| Crystal | Symmetry | Functional | Longitudinal elastic wave velocity (vl) [km s⁻¹] |
|---|---|---|---|
| La3 Mn1 P4 Rh8 Si2 | P4̄m2 | ML-r2SCAN | 5.55 |
| Al1 Cr2 Ge3 | P4mm | ML-r2SCAN | 6.07 |
| Ba3 Er2 I2 O5 | I4/mmm | ML-r2SCAN | 3.84 |
| C₆H₈O₄Sr | P1̄ | ML-r2SCAN+rVV10 | 4.40 |
| Cu3 Ga4 Mn2 Y1 | P3 | ML-r2SCAN | 4.73 |
| Mg2 Rh3 Zr2 | R3̄m | ML-r2SCAN | 4.89 |
| C16H12Cl2CuBi8 | P-1 | ML-r2SCAN+rVV10 | 2.66 |
| B5 Be6 Cs1 Na2 O15 | C2 | ML-r2SCAN | 6.98 |
| Mn2 Pd9 V1 | P4/mmm | ML-r2SCAN | 4.91 |
| Ba1 Ga9 Mn2 | P6/mmm | ML-r2SCAN | 4.24 |
| Mg1 Te4 Y2 | Pnma | ML-r2SCAN | 3.57 |
| Mg4Au5 | I4/mmm | ML-r2SCAN | 3.41 |
| Al3 Co2 La9 N1 | Pm3̄m | ML-r2SCAN+rVV10 | 3.92 |
| Bi3 Ge11 Ni8 Sc3 | I4̄m2 | ML-r2SCAN | 4.57 |
| Au3 Bi1 Ca1 | Fm3̄m | ML-r2SCAN | 2.85 |
| Bi1 Pb9 Zr2 | P4/mmm | ML-r2SCAN | 2.55 |
| Th2Ag | I4/mcm | ML-r2SCAN | 3.09 |
| Al5 Ca1 Ga6 In1 Sr1 | Pbam | ML-r2SCAN | 4.50 |
| YbAl3 | Pm-3m | ML-r2SCAN | 5.53 |
| Ba3 Mg1 O6 Sn2 | P3̄m1 | ML-r2SCAN | 4.66 |
| B4 Ir7 Rb2 Ti6 | Pa3̄ | ML-r2SCAN | 4.50 |
| Ba3 Pd6 Sr7 Zr3 | P2₁/m | ML-r2SCAN | 2.87 |
| Bi2 P1 Pd8 | P4/mmm | ML-r2SCAN | 3.97 |
| Nb2Al3V2Ge | Pma2 | ML-r2SCAN | 6.64 |